A fitted model's guesses for real and hypothetical materials (not simulated directly):

ML-r²SCAN with HSE06 band edges gives a PdPb₂/GaN(0001) Schottky junction (remark: this method failed a lab check) an n-type barrier height of 0.7 eV.

ML-r²SCAN with HSE06 band edges gives a VRh/ZnO(0001) Schottky junction (remark: this method failed a lab check) an n-type barrier height of -0.5 eV.

ML-r²SCAN with HSE06 band edges gives a Hf₅Ge₃/AlSb(110) Schottky junction (remark: this method failed a lab check) an n-type barrier height of 0.8 eV.

ML-r²SCAN with HSE06 band edges predicts that a NbIr₃/AlP(001) Schottky junction (remark: this method failed a lab check) has an n-type barrier height of 0.7 eV.

ML-r²SCAN with HSE06 band edges gives ScSb on AlGaN2(000-1) (remark: this method failed a lab check) an n-type barrier height of 1.5 eV.

ML-r²SCAN with HSE06 band edges predicts that a Be₅Au/ZnO(10-10) Schottky junction (remark: this method failed a lab check) has an n-type barrier height of -0.4 eV.

ML-r²SCAN with HSE06 band edges predicts that a Rh₂Sb/GaN(000-1) Schottky junction (remark: this method failed a lab check) has an n-type barrier height of 1.8 eV.

ML-r²SCAN with HSE06 band edges predicts that a PdCu₃/GaN(10-10) Schottky junction (remark: this method failed a lab check) has an n-type barrier height of 1.5 eV.

ML-r²SCAN with HSE06 band edges gives LaPt5 on InGaP2(001) (remark: this method failed a lab check) an n-type barrier height of 0.9 eV.

ML-r²SCAN with HSE06 band edges predicts that PtIn2 on 3C-SiC(001) (remark: this method failed a lab check) has an n-type barrier height of 0.8 eV.

ML-r²SCAN with HSE06 band edges predicts that a La₂Sn₅/AlGaAs₂(110) Schottky junction (remark: this method failed a lab check) has an n-type barrier height of 1.0 eV.

ML-r²SCAN with HSE06 band edges gives a Zr₃Au/AlGaN₂(000-1) Schottky junction (remark: this method failed a lab check) an n-type barrier height of 1.2 eV.